These calculated values have been blurred a little, so none is exact

{"compound": "β-Ga2O3", "system": "substitutional C on the O site next to Cl on the O sublattice", "method": "approximate HSE06", "remark": "C_O–Cl_O(+5) may not be converged; the host may rearrange around C_O–Cl_O(+5)", "+5/+1 level relative to the VBM [eV]": 2.03}
{"compound": "HfZrO4", "space_group": "Pc", "system": "La_Hf substitution paired with a W_Hf substitution, an ordered alloy", "method": "approximate HSE06", "transition level above valence band (+2/+1) [eV]": 0.6}
{"compound": "HfO2", "space_group": "Pca21", "system": "nearest-neighbor pair of Si replacing a Hf atom and a Si_Hf substitution", "method": "approximate HSE06", "thermodynamic +1/0 level above the valence band [eV]": 0.79}
{"compound": "hexagonal La2O3", "system": "Al on La's site next to a vacancy of O", "method": "approximate HSE06", "thermodynamic charge transition level (+2/+1) from the valence band [eV]": 3.91}
{"compound": "wurtzite AlN", "space_group": "P63mc", "system": "Ga on the Al site next to Y replacing an Al atom", "method": "approximate HSE06", "remark": "at or just beyond a band edge in HSE06", "0/-1 charge-state transition energy above the VBM [eV]": 6.02}
{"compound": "monoclinic ZrO2", "space_group": "P21/c", "system": "Sc on the Zr sublattice next to substitutional Mg on the Zr site", "method": "approximate HSE06", "remark": "the host may rearrange around Mg_Zr–Sc_Zr(0)", "E(0/-1) − E_VBM [eV]": 1.41}
{"compound": "α-Al2O3", "system": "C_Al-La_Al pair", "method": "approximate HSE06", "remark": "C_Al–La_Al(-4) has rearranged away from the named sites; the host may rearrange around C_Al–La_Al(-4); C_Al–La_Al(-4) may not be converged; C_Al–La_Al(-5) can rearrange into a lower defect; C_Al–La_Al(-5) has rearranged away from the named sites; the host may rearrange around C_Al–La_Al(-5); C_Al–La_Al(-5) may not be converged", "(-4/-5) level measured from the valence band maximum [eV]": 6.54}
{"compound": "4H-SiC", "system": "Cl-on-C substitution and one As atom in place of a host Si atom side by side", "method": "approximate HSE06", "+3/+2 ionization level above the VBM [eV]": 0.68}
{"compound": "α-quartz SiO2", "system": "nearest-neighbor pair of substitutional Mg on the Si sublattice and a Ga_Si substitution", "method": "approximate HSE06", "remark": "Ga_Si–Mg_Si(-3) may not be converged", "(-2/-3) level measured from the valence band maximum [eV]": 4.63}